crystal	space group	system	functional	remark	result
ScGe/GaP (100) interface	-	-	ML-r2SCAN	-	interfacial energy γ -0.25 J/m^2
BeCd₃Se₄	P-43m, No. 215	Sc substituting for Cd	ML-HSE06	further charges may be stable	(+1/0) level relative to the valence band maximum 2.08 eV
In₆Ba₄O₁₃	Iba2, No. 45	-	ML-r2SCAN	-	conduction-band effective mass 0.29 m_e
Hf₄Nb₄Ni₃P₃RhC	P1, No. 1	(1-12) surface	ML-RPBE	-	DFT-RPBE COOH adsorption energy -2.01 eV
In₂SrO₄	R-3m, No. 166	(10-17) surface	ML-r2SCAN	-	ionisation energy 5.16 eV
Mg₂GeBrF₅	F-43m, No. 216	-	ML-r²SCAN+rVV10	-	valence-band hole effective mass 2.12 m_e
ordered Cd₀.₁₂₅Zn₀.₈₇₅Te	F-43m, No. 216	-	ML-HSE06 with spin-orbit coupling where it matters, averaged at 300 K, over all directions	-	direction-averaged hole mass from HSE06 0.49 m_e
AgMg(110) on HfGeO4(001) (scheelite structure)	-	-	ML-r²SCAN+rVV10	this method failed a lab check	separation work 1.23 J/m^2
Zr₃Sr₄O₁₀	I4/mmm, No. 139	-	ML-r²SCAN+U+rVV10	-	predicted energy band gap 3.89 eV
CrCaSr₂As₂O₁₀	P2₁, No. 4	-	ML-GW (G0W0 from r²SCAN)	-	predicted energy band gap 3.57 eV
InAs₀.₅P₀.₅–In₀.₃₇₅Ga₀.₆₂₅As heterointerface on InP(110)	-	-	ML-HSE06 with spin–orbit coupling	this method failed a lab check	conduction-band edge of In₀.₃₇₅Ga₀.₆₂₅As above that of InAs₀.₅P₀.₅ -0.16 eV
I41/amd Sn(100) on Fm-3m CrN(100)	-	-	ML-r²SCAN+rVV10	this method failed a lab check	ideal work of separation (W_sep) 1.06 J/m^2
CoTmSi₂	Cmcm, No. 63	-	ML-r2SCAN	-	bulk modulus B 138 GPa
MnCu₂GeS₄	I-42m, No. 121	neutral Cu vacancy defect, Cu-rich	ML-r2SCAN	-	defect formation enthalpy ΔH_f 0.64 eV
amorphous Sb₃S₇₂Te₂₅	-	-	ML-r²SCAN+rVV10	a learned potential made the glass	energy of formation from the elements 0.12 eV per atom
amorphous Sb4Se96	-	-	ML-r²SCAN+rVV10	a learned potential made the glass	energy of formation from the elements 0.08 eV per atom